Approximate values from a learned model for possibly hypothetical materials (not calculations):

[ML-r²SCAN+rVV10] Cs4CuI3 in Cmmm: m_h = 8.8 m_e
[ML-r²SCAN+rVV10] TlNbF8 in P-1: m_h = 14.3 m_e
[ML-r²SCAN+rVV10] AlH6I3N2 in C2/m: m_h = 1.31 m_e
[ML-DFT (r2SCAN)] BaS4Sn3 in P2_1/m: m_h = 0.55 m_e
[ML-r²SCAN, averaged at 300 K, over all directions] BeMgS8Zn6 in Pmc2_1: average hole effective mass = 1.13 m_e
[ML-DFT (r2SCAN)] BaSrCaMgSi2O8 in P3m1: m_h = 3.7 m_e
[ML-r²SCAN+rVV10] Te3ThTl2 in Pnma: m_h = 0.56 m_e
[ML-DFT (r2SCAN)] cubic antiperovskite AsNSr3: m_h = 0.48 m_e